Values estimated by a neural network for materials that may not exist:

We ran ML-r2SCAN meta-GGA on La3Pt2 [R-3, no. 148] and found that its plasma frequency is 2.1 eV.
We ran ML-r2SCAN+rVV10 on RbNbOI4 [C2] and found that its formation energy is -1.4 eV per atom.
When Se-Si-S-Sb glass (16 at.% Si, 14 at.% S and 6 at.% Sb, balance Se) is calculated with an ML model of a learned potential, the density is 3.5 g/cm³.
We ran ML-r2SCAN+rVV10 on Ni(001)/Ta-terminated Ta2B(001) (CuAl2 structure) (remark: this method failed a lab check) and found that its work of separation is 5.6 J/m².
When CoSnNb2O8 [C2/c, no. 15] is calculated with ML-HSE06, on the structure from r2SCAN+U, the electronic permittivity is 4.8.
We ran ML-r2SCAN+rVV10 on SiNbON glass (37.1 at.% Si, 3.2 at.% Nb, 14.3 at.% O and 45.3 at.% N) (remark: a learned potential made the glass) and found that its formation energy is -1.5 eV/atom.
When a Si1−xGex (x = 0.9375)/Si1−xGex (x = 0.21875) heterostructure, pseudomorphic on Ge(110) is calculated with ML-HSE06 + spin-orbit coupling (remark: this method failed a lab check), the hole barrier from the first layer into the second is 0.4 eV.
When As7Zn3 [C2/m] is calculated with ML-r2SCAN+rVV10, the shear modulus is 27 GPa.
When C9H6DyN3O7 [P-1] is calculated with ML-r2SCAN+rVV10, the electron effective mass is 6 electron masses.
We ran ML-r2SCAN+rVV10 on tantalum silicon gallium oxide glass (Si/(Ta+Si+Ga) = 0.38, Ga/(Ta+Si+Ga) = 0.03) (remark: a learned potential made the glass) and found that its density is 5.4 g/cm³.
We ran ML-r2SCAN meta-GGA on Ba3Ga(BO3)3 [R-3, no. 148] (temp. 300 K) and found that its isotopically pure lattice thermal conductivity is 3.0 W/(m K).
We ran ML-r2SCAN meta-GGA on the (30-1) surface of Mn3Zn4Ga5Fe2Pd6 [C2] and found that its surface energy is 1.3 J/m².
We ran ML-DFT (PBEsol) on the (10-14) surface of Sn6MnRe3Al2O2 [R-3m] and found that its surface energy is 1.2 J/m².
We ran ML-r2SCAN meta-GGA on the (0001) surface of ZrTaAs2 [R-3m] and found that its surface energy is 0.9 J/m².
When an oxygen vacancy in Ba35ZnO36 [P3m1, no. 156] is calculated with ML-r2SCAN with HSE06 band edges (remark: further charges may be stable), the transition level above valence band (+1/0) is 3.3 eV.
We ran an ML model of a dielectric-dependent hybrid + spin-orbit coupling on a SrHfO3/LaScO3 heterostructure, pseudomorphic on BaZr0.75Ti0.25O3(001) (remark: this method failed a lab check) and found that its hole barrier from the first layer into the second is -0.5 eV.